Estimates, from a fitted model

For each compound: ML-estimated band gap energy [eV]; ML-estimated formation energy [eV/atom]; ML-estimated thermal conductivity [W/(cm K)]; ML-estimated microhardness [GPa]; ML-estimated Debye temperature Θ_D [K]
V2FeErSe8 is 0.48, -0.86, 0.0124, 2.52, 221
EuInO₃ is 3.2, -2.72, 0.067, 9.1, 405
RbTa₃Si₂O₁₂ is 4.3, -3.03, 0.0291, 9.6, 440
ScV0.5P0.5O4 is 3.9, -3.13, 0.059, 9.3, 566
YTlTe₂ is 1.0, -1.18, 0.0103, 1.36, 166
Ge₀.₇Sn₀.₃Te₂ is 0.28, -0.16, 0.0089, 1.45, 162
monoclinic Cs₂ZnGe₂Se₆ [#9] is 2.2, -0.85, 0.0059, 1.77, 154
Al3Te4HWO16 is 3.9, -1.97, 0.0159, 5.1, 360
hexagonal Zn₀.₈Be₀.₂O [#186] is 3.9, -2.06, 0.149, 6.4, 492
Al₀.₄₁AgBi₀.₅₉O₂ is 2.4, -1.40, 0.0151, 4.38, 272
Na₂Cd(SiSe₃)₂ is 2.7, -0.85, 0.0083, 1.73, 187
AgMgPSe4 is 2.2, -0.54, 0.0085, 2.28, 203
BaZrCd₄Te₆Se is 1.2, -0.87, 0.00399, 1.47, 159
CsPbI₁.₅₉Br₁.₄₁ is 2.1, -1.23, 0.00242, 0.438, 110
BaK2Cd8As8Ni2 is 0.45, -0.40, 0.0094, 2.34, 199
Zn₀.₉₈Fe₀.₀₂S is 3.6, -1.04, 0.132, 2.12, 340